- crystalline HfLu/zirconia stack: ML-r²SCAN (remark: a learned potential made the glass; this method failed a lab check) effective work function 3.51 eV
- InGaAs2 (I-42d), Te on As's site: ML-r2SCAN+rVV10 with HSE06 band edges (remark: further charges may be stable) transition level above valence band (0/-1) 1.32 eV
- Cmcm CsCuO(100) on Pmc21 InGaN2(010) [wurtzite (10-10)]: ML-r2SCAN+rVV10 (remark: this method failed a lab check) work of separation 0.96 J/m²
- indium (In) (I4/mmm, No. 139), dilute-limit W incorporation: ML-r²SCAN heat of solution from its element 3.10 eV
- LiInSe2 (Pna21), Sn on In's site: ML-DD-RSH-CAM (remark: further charges may be stable) transition level above valence band (+1/0) 2.48 eV
- Ti9Cr3CO14 (Cmmm, No. 65): ML-r2SCAN+U (remark: without LO-TO splitting) highest zone-center phonon 721 cm-1
- GaFe10B3 (0001) (R-3m, No. 166): ML-r²SCAN work function 4.59 eV
- lead (111)/beryllium aluminate (101) interface: ML-r2SCAN+rVV10 with HSE06 band edges electron barrier 4.52 eV